Formula  Space group  System  Functional  Remark  Result
monoclinic SnNF(0 1 1) surface  P21/c  from the bulk band edges  ML-DFT-r2SCAN  -  ionization energy 6.3 eV
monolayer phosphorene on CoSi2(111)  -  -  ML-r2SCAN+rVV10 with HSE06 band edges  this method failed a lab check  Ec − EF at the interface 0.6 eV
SnO2  P42/mnm  Al on Sn's site  ML-DFT-HSE06  further charges may be stable  (-/0) defect level above the top of the valence band 0.7 eV
orthorhombic Zr2Ta3C3N  Pbca  -  ML-DFT-r2SCAN  -  plasma energy ħω_p 3.3 eV
monoclinic Ba2Sn3O8  C2/m  B_{Sn} defect, optimal growth conditions for forming the defect  ML-r2SCAN with HSE06 band edges  further charges may be stable  formation energy with the Fermi level at midgap 2.2 eV
SrHfO3(001)–Sb(0001) interface  -  -  ML-r2SCAN+rVV10  this method failed a lab check  W_sep 0.4 J m-2
orthorhombic CuGeCoS4  Imma  -  ML-DFT-r2SCAN  -  shear modulus μ 61 GPa
amorphous Zn0.48Sn0.37Hf0.11La0.04O1.5  -  -  ML-r2SCAN+rVV10  a learned potential made the glass  mass density 6.6 g cm⁻³
K2CuZnF6  P4/mmm  -  ML-r2SCAN, quasi-harmonic to first order  -  direction-averaged linear expansion coefficient αL(300 K) computed with the r2SCAN functional 20 10⁻⁶/K
monoclinic PbRuO2I  Cc  -  ML-HSE06+D3  -  formation energy -0.9 eV/atom
Cmcm ScSi(010) on F-43m CuI(110)  -  -  ML-r2SCAN+rVV10 with HSE06 band edges  this method failed a lab check  Ec − EF at the interface 1.3 eV
AuAl2(111) contact to 1L phosphorene  -  -  ML-r2SCAN+rVV10  -  unrelaxed work of separation W_sep 1.0 J m-2
Ta2O5(111)–Co(0001) interface  -  -  ML-r2SCAN+rVV10 with HSE06 band edges  -  Ec − EF at the interface 1.1 eV
GdBe2Pd4O2  R3m  -  ML-DFT-r2SCAN  -  shear modulus μ 50 GPa
junction between HgZnSe (Hg fraction 0.3125) and Al0.1875Ga0.8125As0.9375Sb0.0625, coherently strained to (001)-oriented InP  -  -  ML-HSE06 + spin-orbit coupling  this method failed a lab check  band offset CBM(Al0.1875Ga0.8125As0.9375Sb0.0625) − CBM(Hg0.3125Zn0.6875Se) 0.4 eV
film of InAs(110) (F-43m) on AlGaAs2(100) (P-4m2) [zincblende (110)]  -  -  ML-r2SCAN+rVV10 with HSE06 band edges  -  band offset VBM(InAs) − VBM(AlGaAs2) 0.2 eV